# Values estimated by a neural network for known or invented materials (not first-principles results)

BaO in Fm-3m, No. 225 | ML-HSE06 hybrid DFT | clamped-ion dielectric permittivity ε(∞): 3.7
Fr<sub>3</sub>AsO<sub>4</sub> in P6<sub>3</sub>, No. 173 | ML-HSE06 hybrid DFT | clamped-ion dielectric permittivity ε(∞): 2.8
VGa<sub>2</sub>MgSe<sub>4</sub> in C2, No. 5 | ML-r2SCAN meta-GGA | r2SCAN electronic dielectric constant: 9
InCu<sub>6</sub>O<sub>8</sub> in Amm2, No. 38 | ML-r2SCAN and HSE06 | clamped-ion dielectric permittivity ε(∞): 6.3
Mg2ZnTe3 in P21 | ML-r2SCAN meta-GGA | r2SCAN electronic dielectric constant: 5.7
NpCr<sub>2</sub>K<sub>2</sub>S<sub>6</sub> in C2/m, No. 12 | ML-r2SCAN meta-GGA | r2SCAN electronic dielectric constant: 5.8
inverse spinel Al<sub>2</sub>NiO<sub>4</sub> in Imma, No. 74 | ML-r2SCAN+U and HSE06 | clamped-ion dielectric permittivity ε(∞): 3.4
thenardite-type Cd<sub>2</sub>SiO<sub>4</sub> | ML-r2SCAN meta-GGA | r2SCAN electronic dielectric constant: 3.7
Ti<sub>2</sub>Pr<sub>2</sub>O<sub>5</sub>Se<sub>2</sub> in I4/mmm, No. 139 | ML-r2SCAN meta-GGA | clamped-ion dielectric permittivity ε(∞): 6.8
AuLa<sub>3</sub>O<sub>6</sub> in P-1, No. 2 | ML-r2SCANh | clamped-ion dielectric permittivity ε(∞): 4.4
SnIrO<sub>3</sub> in R-3, No. 148 | ML-HSE06 hybrid DFT | clamped-ion dielectric permittivity ε(∞): 6.3
ordered TaAl<sub>1.5</sub>Ga<sub>1.5</sub>O<sub>7</sub> in Ima2, No. 46 | ML-r2SCAN meta-GGA | clamped-ion dielectric permittivity ε(∞): 3.9
Sc<sub>2</sub>Sr<sub>3</sub>O<sub>6</sub> in I4/mmm, No. 139 | ML-r2SCAN meta-GGA | clamped-ion dielectric permittivity ε(∞): 3.8
LaLiTeSe in P3m1 | ML-r2SCAN meta-GGA | r2SCAN electronic dielectric constant: 5.9
CaGeTe<sub>2</sub> in Pmn2<sub>1</sub>, No. 31 | ML-r2SCAN and r2SCAN+rVV10 | clamped-ion dielectric permittivity ε(∞): 13
RuBi<sub>2</sub>Fe<sub>2</sub>InSr<sub>2</sub>O<sub>12</sub> in P1, No. 1 | ML-HSE06 hybrid DFT | clamped-ion dielectric permittivity ε(∞): 6.2